Surrogate-model predictions

crystal, functional, remark, work of separation W_sep [J/m^2]
AuZn(100)/LaSF(101), estimated r²SCAN+rVV10, this method failed a lab check: work of separation, 1.01
AlN(11-20)/SiO2(110) [I-42d], estimated r²SCAN+rVV10, -, 1.85
ThIr5(0001)/Tb(0001), estimated r²SCAN+rVV10, -, 5.55
Zr2Ni(110)/Zn(0001), estimated r²SCAN+rVV10, -, 3.15
NaInS2(10-14)/Cu2SnS3(010), estimated r²SCAN+rVV10, -, 0.66
Ag(111)/Ta2GaC(0001), estimated r²SCAN+rVV10, -, 3.3
Ti4O5(100)/CaS(100), estimated r²SCAN+rVV10, this method failed a lab check: work of separation, 0.99
MgAl2Se4(0001)/CuInO2(01-12), estimated r²SCAN+rVV10, -, 0.4
Ni3S2(10-11)/Gd2BiO2(001), estimated r²SCAN+rVV10, -, 3.07
Sc3InN(111)/β-W(111), estimated r²SCAN+rVV10, -, 4.07
Fm-3m Co(100) on I41/amd Sn(101), estimated r²SCAN+rVV10, -, 2.9
Ag(111)/YPd3(110), estimated r²SCAN+rVV10, -, 2.54
AlN(10-10)/BaH2(001), estimated r²SCAN+rVV10, -, 1.28
I41/amd YSi2(001) on R-3m NaErS2(10-14), estimated r²SCAN+rVV10, this method failed a lab check: work of separation, 0.65
CuTe(001)/Ti4O5(101), estimated r²SCAN+rVV10, -, 2.13
Fm-3m Au(110) on Fd-3m LaRu2(110), estimated r²SCAN+rVV10, -, 3.09
P63/mmc Ti(0001) on Fm-3m NdSe(100), estimated r²SCAN+rVV10, -, 2.11
Sr(0001)/Sc2C(0001), estimated r²SCAN+rVV10, -, 1.43
Cu(110)/ScGe2(010), estimated r²SCAN+rVV10, -, 2.67
Pmmn Cu3Al(001) on Pm-3m FeNi3(111), estimated r²SCAN+rVV10, -, 4.06
Hf5Ge3(10-11)/RbSmO2(10-14), estimated r²SCAN+rVV10, this method failed a lab check: work of separation, 1.42
NdAlO3(10-14)/LiB3O5(100), estimated r²SCAN+rVV10, -, 1.92
P63/mmc NiSb(10-10) on R-3c CaCO3(10-11), estimated r²SCAN+rVV10, this method failed a lab check: work of separation, 0.27
I4/mmm SrGa4(112) on Fd-3m LaPt2(100), estimated r²SCAN+rVV10, -, 2.14